face-centered cubic Al(100)/orthorhombic BaCO₃(001) interface, lattice match 2 by ML-r2SCAN+rVV10 with HSE06 band edges (remark: this method failed a lab check) => φBn 2.75 eV
AlNb₄C₃ MAX phase by ML-DFT-r2SCAN => electron-phonon resistivity at 300 K 39.8 μΩ·cm
Ba₂B₂S₅ (P1, no. 1) by ML-r2SCAN+rVV10 (remark: without LO-TO splitting) => ω_max(Γ) 963 1/cm
largely disordered AlTa/ZrO₂ gate stack by ML-DFT-r2SCAN (remark: a learned potential made the glass; this method failed a lab check) => effective metal work function 3.72 eV
potassium molybdate(VI) (Pnma, no. 62), (101)-oriented surface by ML-r2SCAN+rVV10 => ionization potential 5.93 eV
Sr3P2S8 (P21/c) by ML-DFT-HSE06 => estimated band gap 3.22 eV
hafnium zirconium hydride (HfZr₅H₁₀) (Amm2, no. 38), (302)-oriented surface by ML-DFT-r2SCAN => surface energy σ 1.62 J/m^2
glassy Ti₀.₅₂Si₀.₄₆La₀.₀₂O₁.₉₉ by ML-DFT-r2SCAN (remark: a learned potential made the glass) => per-atom formation energy -2.96 eV per atom